Estimates, from a fitted model

For each compound: ML-estimated Debye temperature θ_D [K]; ML-estimated highest phonon frequency [cm^-1]
RbMnS2 (rubidium manganese sulfide) is 216, 380
Fe-Ni compound Fe0.35Ni0.65 is 449, 280
BrTi is 227, 260
Cu3FSe4 is 211, 310
Cd0.0738TaFe1.1562Te3 (cadmium tantalum iron telluride) is 176, 250
SmFe3F12 (samarium iron fluoride) is 355, 640
CoCl3 is 228, 380
Mg3Sm0.2985Sb0.6965Bi0.995Te0.01 is 224, 260
Tm-Pr-Fe-Sn compound Tm0.864Pr0.036Fe6Sn6 is 344, 280
Ni6Cr6C is 481, 480
Cr-In-Tl compound CrInTl is 182, 190
Mg-Bi-Pd compound MgBi2Pd is 157, 190
TaNi2B2 (tantalum nickel boride) is 484, 760
Ag7ClFH6N2S is 185, 1800
MnBi0.95As0.05 (manganese bismuth arsenide) is 164, 180
Ca-Zn-Bi compound Ca9Zn4Bi9 is 194, 210
Ni2O is 391, 470
Al2Mo3Si (aluminum molybdenum silicide) is 425, 470
Mn-Zn-Cu compound MnZnCu2 is 299, 230
Ti-Al-Ga compound Ti3Al0.59Ga0.41 is 467, 330
CeNb2Si2C is 411, 600
Sr2GdReO6 (strontium gadolinium rhenium oxide) is 393, 760
Mn2Sb0.89Ge0.11 is 253, 250
Br2CrCsH8O8 is 204, 2900
AlMo2O8Rb (P-3m1, no. 164) is 315, 1000
Ba-Li-Ca-Sn compound Ba2Li4Ca6Sn5 is 254, 300
Mo5O6SiV2Zn is 473, 700
CoTe (cobalt telluride) is 266, 240
GePbSbSe (Fm-3m, no. 225) is 164, 200
PPtSm is 265, 280
CdAl3C is 461, 590
Ca0.98Fe3.96Sb12.08Os0.04 is 293, 250